Estimates from a network trained on simulations for known or invented materials:

Calculations on non-crystalline 87.6SiO2–9.3MgO–3.1La2O3 (mol%) with an ML model of a learned potential yield a volumetric mass density of 2.49 g/cm^3.

With an ML model of a learned potential, we obtain for non-crystalline Mg0.45Si0.34Ta0.21O1.143N0.341 a volumetric mass density of 4.33 g/cm^3.